Y3Cd on amorphous SiO2 | ML-r2SCAN (remark: a learned potential made the glass) | unrelaxed W_sep 3.1 J/m²
Ge0.875Sn0.125/Al0.625Ga0.375As0.75Sb0.25 on InP(001) | ML-HSE06 + SOC (remark: this method failed a lab check) | electron barrier from the first layer into the second layer 0.7 eV
amorphous Te-Ge-Se-Sb (22 at.% Ge, 6 at.% Se and 1 at.% Sb, balance Te) | ML-r2SCAN+D3 (remark: a learned potential made the glass) | energy of formation 0.1 eV per atom
Mg3Te2Se in Cc, monoclinic, O_Te center, optimal growth conditions for forming the defect | ML-r2SCAN+rVV10 with HSE06 band edges (remark: further charges may be stable) | formation energy for EF in the middle of the band gap 1.8 eV
junction between β-(InxGa1−x)2O3 (x = 0.125) and β-Al0.75In0.5Ga0.75O3, strained to β-Al0.5Ga1.5O3 (010) | an ML model of a dielectric-dependent hybrid + SOC (remark: this method failed a lab check) | hole barrier from the first layer into the second layer -0.1 eV
LuNiSb(110) (F-43m) on top of AlGaAs2(100) (P-4m2) [zincblende (110)] | ML-r2SCAN+rVV10 with HSE06 band edges | hole barrier from the film into the substrate 0.8 eV
Tl5BrF4 in C2/m | ML-r2SCAN+rVV10 (remark: without LO-TO splitting) | highest-frequency Γ mode without LO–TO splitting 258 cm^-1
KBiS2 in R-3m, rhombohedral, (0001) surface plane | ML-r2SCAN | surface energy σ 0.4 J/m²
amorphous Au65Si35 oxide | ML-r2SCAN with HSE06's shift (remark: a learned potential made the glass; this method failed a lab check) | predicted E_Tauc 3.4 eV
amorphous Zr-Ge-Si-O (cation ratio Zr:Ge:Si = 66:23:11) | ML-r2SCAN with HSE06's shift (remark: a learned potential made the glass; this method failed a lab check) | predicted E_Tauc 5.3 eV
YOs2GeB in Cmcm, orthorhombic, (112) surface plane | ML-r2SCAN+rVV10 | E_vac − EF 4.3 eV
SrPd4Al6 in P-6m2, hexagonal | ML-r2SCAN | modulus of rigidity 46 GPa
junction between KNbO3 and LaxY1−xScO3 (x = 0.5), strained to BaSnO3 (001) | an ML model of a dielectric-dependent hybrid + SOC (remark: this method failed a lab check) | hole barrier from the first layer into the second layer 0.4 eV
EuTaO4 in Immm, orthorhombic, (010) surface plane, from the bulk band edges | ML-HSE06 | ionization potential (IP) 8.1 eV
LaMg3AlTi3O12 in R-3 | ML-HSE06 | static dielectric constant 35
LaCu3Al2 in Cmmm, orthorhombic, (010) surface plane | an ML model of the study of adsorption in HSE06+D4 (starting from r2SCAN's structures) | ΔE_ads of O (HSE06-D4) -2.6 eV